Values estimated by a neural network for real and hypothetical materials.

| Compound | Symmetry | Case | Method | Remark | Result |
|---|---|---|---|---|---|
| Te$_{73}$Sn$_{20}$Se$_7$ glass | - | - | ML-r2SCAN+rVV10 | a learned potential made the glass | tensile modulus 22.0 GPa |
| Ba$_2$NiRhP$_2$ | Cmc2$_1$, No. 36 | (061)-oriented surface | ML-GGA-PBEsol | - | electron work function 2.51 eV |